crystal & symmetry & system & functional & swap energy ΔE_swap for two nearby atoms [eV] \\
\hline
Mg5Y3 & Cmmm, orthorhombic & Y/Mg site exchange, charge: 0 & ML-r2SCAN & 0.71 \\
Cr3AuC & I4/mcm & Au and Cr on each other's sites, charge: 0 & ML-r2SCAN & 1.88 \\
half-Heusler BiPdYb & - & Bi/Pd site exchange, charge: 0 & ML-r2SCAN & 2.59 \\
Ag3B5O9 & P-6m2, hexagonal & O/Ag site exchange, charge: 0 & ML-r2SCAN & 3.31 \\
Sn2CoY & P21/m, monoclinic & Co/Sn site exchange, charge: 0 & ML-r2SCAN & 1.61 \\
AlY3N & Pm-3m, cubic & Al/Y site exchange, charge: 0 & ML-r2SCAN & 4.97 \\
Mg3ZnCu & C2/m & Cu and Zn on each other's sites, charge: 0 & ML-r2SCAN & -0.02 \\
Cu5La & P6/mmm, hexagonal & La/Cu site exchange, charge: 0 & ML-r2SCAN & 3.15 \\
NiPa2C2 & I4/mmm, tetragonal & C/Ni site exchange, charge: 0 & ML-r2SCAN & 2.88 \\
VSr2N3 & Cmcm, orthorhombic & Sr/V site exchange, charge: 0 & ML-r2SCAN & 5.24 \\
Th4PS3 & Pm-3m & S and P on each other's sites, charge: 0 & ML-r2SCAN & 0.46 \\
AuPdRhHf & Pmmm, orthorhombic & Pd/Rh site exchange, charge: 0 & ML-r2SCAN & 0.10 \\